Lu17MnAl6O36 (P1) / ML-HSE / predicted band gap 2.99 eV
monoclinic BaCaThTiO<sub>6</sub> (#15) / ML-HSE / predicted band gap 4.49 eV
tetragonal YBiS<sub>3</sub> (#82) / ML-DD-r²SCANH with spin-orbit coupling / predicted band gap 1.99 eV
monoclinic Cs<sub>4</sub>B<sub>6</sub>SbAs<sub>3</sub> (#12) / ML-HSE / predicted band gap 1.79 eV
monoclinic SrLaCaScO<sub>6</sub> (#7) / ML-QSGW / predicted band gap 6.58 eV
orthorhombic Ra<sub>2</sub>OSe (#36) / ML-HSE / predicted band gap 2.69 eV
tetragonal Cs<sub>2</sub>Cd<sub>3</sub>Hg<sub>9</sub>S<sub>13</sub> (#132) / ML-HSE / predicted band gap 1.56 eV
Zn9Be6O4N7F (P1) / ML-GW (G0W0@r²SCAN) / predicted band gap 3.38 eV
orthorhombic C<sub>10</sub>H<sub>10</sub>N<sub>4</sub>O<sub>6</sub> (#43) / ML-HSE / predicted band gap 3.52 eV
orthorhombic Ba<sub>2</sub>CuTe<sub>3</sub> (#62) / ML-HSE / predicted band gap 0.00 eV
orthorhombic Ta<sub>4</sub>Ge<sub>2</sub>C (#55) / ML-HSE / predicted band gap 0.00 eV
monoclinic Co<sub>6</sub>Cu<sub>2</sub>Ge (#12) / ML-HSE / predicted band gap 0.00 eV
monoclinic LaAc<sub>2</sub>PuO<sub>8</sub> (#4) / ML-HSE / predicted band gap 2.92 eV
Sr2YCo2GaO7 (Ima2) / ML-HSE / predicted band gap 2.78 eV
monoclinic Na<sub>2</sub>Ca<sub>4</sub>H<sub>5</sub>BrCl<sub>4</sub> (#12) / ML-HSE / predicted band gap 4.81 eV
AgGa5Se8 (C2/c) / ML-HSE / predicted band gap 1.10 eV